Neural-network predictions for real and hypothetical materials (not simulated directly)

formula & symmetry & case & method & remark & result \\
\hline
Na(110) on MgF2(110) (rutile structure) & - & - & ML-r²SCAN+rVV10 & this method failed a lab check & separation work 0.5 J/m² \\
In$_{0.875}$Al$_{0.125}$As–AlSb heterointerface, coherently strained to (001)-oriented InP & - & - & ML-HSE06 + spin-orbit coupling & this method failed a lab check & valence band offset of In$_{0.875}$Al$_{0.125}$As with respect to AlSb -0.4 eV \\
Ni(111) on Li2O(111) (antifluorite structure) & - & - & ML-r²SCAN+rVV10 & this method failed a lab check & separation work 0.7 J/m² \\
AgNiSbS$_3$ & #19 & point defect H$_\text{i}$, in the growth that favours it most & ML-r²SCAN with HSE06 band edges & further charges may be stable & formation energy for E$_F$ in the middle of the band gap 1.2 eV \\
Li$_2$Si$_3$ & #60 & point defect Zn$_\text{Si}$ & ML-r²SCAN with HSE06 band edges & further charges may be stable & E(0/−1) - E$_{VBM}$ 0.3 eV \\
NiAl$_2$Te$_4$ & #166 & - & ML-r²SCAN+rVV10 & without LO-TO splitting & maximum zone-center phonon frequency (no LO-TO splitting) 399 cm^-1 \\
Os(0001)/Ti-terminated Ti$_5$Si$_3$(0001) stack & - & - & ML-r²SCAN+rVV10 & this method failed a lab check & separation work 4.6 J/m² \\
Ca$_2$Ta$_6$Ga$_3$SbN$_{16}$ & #12 & point defect V$_\text{N}$, in the growth that favours it most & ML-r²SCAN with HSE06 band edges & further charges may be stable & formation energy for E$_F$ in the middle of the band gap 0.4 eV \\
Pnma LaCrO3(100) on R-3 La4Ti3O12(0001) & - & - & ML-r²SCAN+rVV10 with HSE06 band edges & - & valence band offset of LaCrO$_3$ with respect to La$_4$Ti$_3$O$_{12}$ 0.9 eV \\
MgScInTe3 & P-1 & - & ML-r²SCAN+rVV10 & - & average electron effective mass 0.7 m0 \\
Zr-Y-Al-La-O-N glass (cation ratio Zr:Y:Al:La = 42:26:23:9, N/(N+O) = 0.5) & - & - & ML-r²SCAN+rVV10 & a learned potential made the glass & tensile modulus 126 GPa \\
manganese(III) carbonate & #2 & - & ML-r²SCAN+U & - & bulk modulus B$_0$ 39 GPa \\
Zr6FeAl2 on Si(001), with segregated La & - & - & ML-r²SCAN with HSE06 band edges & this method failed a lab check & Schottky barrier to the conduction band 0.2 eV \\
LuGa$_4$IrO$_9$ & #62 & - & ML-DFT-r2SCAN & - & r2SCAN high-frequency relative permittivity 4.7 \\
(100) indium oxide surface & #9 & - & ML-DFT-r2SCAN & - & surface energy γ 1.0 J/m² \\
Cd(0001)/Sc$_2$Si$_2$O$_7$(110) stack & - & - & ML-r²SCAN+rVV10 with HSE06 band edges & - & Schottky barrier to the conduction band 1.6 eV \\